Surrogate-model predictions

* P6/mmm ScB2(0001) on Pm-3m YPt3(110): estimated r2SCAN+rVV10 separation work 5.04 J/m^2
* Pm-3m CoGa(110) on R-3m LiPb(11-20): estimated r2SCAN+rVV10 separation work 1.63 J/m^2
* cubic LaRu2(100)/tetragonal AgGaSe2(101): estimated r2SCAN+rVV10 (remark: this method failed a lab check: work of separation) separation work 2.31 J/m^2
* hexagonal ZrNi3(10-10)/α-Ga(111): estimated r2SCAN+rVV10 separation work 3.23 J/m^2
* hexagonal NaO(0001)/orthorhombic TlF(001): estimated r2SCAN+rVV10 separation work 0.59 J/m^2
* cubic CoAl(111)/orthorhombic PdGe(111): estimated r2SCAN+rVV10 separation work 4 J/m^2
* P6/mmm YCo5(10-10) on C2/m AlNbO4(110): estimated r2SCAN+rVV10 (remark: this method failed a lab check: work of separation) separation work 1.97 J/m^2
* Pd(001) on LiTaO3(10−10) (lithium niobate structure): estimated r2SCAN+rVV10 (remark: this method failed a lab check: a work of adhesion's change between two substrates) ideal work of separation (W_sep) 1.15 J/m^2
* hexagonal HfB2(11-20)/cubic ZrIr3(110): estimated r2SCAN+rVV10 separation work 5.53 J/m^2
* hexagonal NbB2(0001)/α-MoB(001): estimated r2SCAN+rVV10 separation work 5.74 J/m^2
* hexagonal Tc(0001)/fcc Ni(111): estimated r2SCAN+rVV10 separation work 4.8 J/m^2
* α-Pt2Si(112)/hexagonal Pt2Ge(10-11): estimated r2SCAN+rVV10 separation work 2.84 J/m^2
* monoclinic NbAs2(10-1)/tetragonal Ir3Si(101): estimated r2SCAN+rVV10 separation work 2.7 J/m^2
* cubic NbO(100)/cubic Ir3Ge7(100): estimated r2SCAN+rVV10 separation work 3.63 J/m^2
* CuZn(110) on SrO-ended SrTiO3(001) (cubic perovskite structure): estimated r2SCAN+rVV10 (remark: this method failed a lab check: a work of adhesion's change between two substrates) ideal work of separation (W_sep) 0.82 J/m^2
* fcc Pd(100)/cubic ScPt3(100): estimated r2SCAN+rVV10 separation work 4.89 J/m^2